Rough figures, taken from calculations and perturbed at random

approximate HSE06 gives the C_N-C_N pair in wurtzite AlN (remark: C_N–C_N(+4) may not be converged; C_N–C_N(+3) may not be converged) a transition level above valence band (+4/+3) of 1.04 eV.

approximate HSE06 gives manganese replacing a gallium atom beside a magnesium atom occupying a gallium site in wurtzite GaN (space group P63mc) a +1/0 ionization level above the VBM of 0.74 eV.

approximate HSE06 predicts that C on the Si site next to C at a Si site in beta-SiC has a thermodynamic +1/0 level above the valence band of 0.59 eV.

approximate HSE06 predicts that Y at a site normally held by Zr with the Ti_Hf substitutional defect as its nearest neighbour in Hf0.5Zr0.5O2 in hafnia's polar orthorhombic form, with Hf and Zr in alternate (001) planes has a transition level above valence band (-2/-3) of 5.22 eV.

approximate HSE06 predicts that arsenic substituting for carbon next to a Si_C substitution in C (space group Fd-3m) has a +1/-1 level relative to the VBM of 4.54 eV.

approximate HSE06 gives a Si atom occupying a Ga site beside Li replacing a Ga atom in beta-Ga2O3 (space group C2/m) a transition level above valence band (+1/0) of 1.14 eV.

approximate HSE06 gives the nearest-neighbour pair of a single Hf atom replacing Y and one Hf atom in place of a host Y atom in cubic Y2O3 (space group Ia-3) a transition level above valence band (0/-1) of 5.37 eV.

approximate HSE06 gives B occupying one Ga site immediately neighbouring Ga substituting for As in zinc-blende GaAs (remark: B_Ga–Ga_As can rearrange into a lower defect) a +1/0 level, VBM-referenced of 0.4 eV.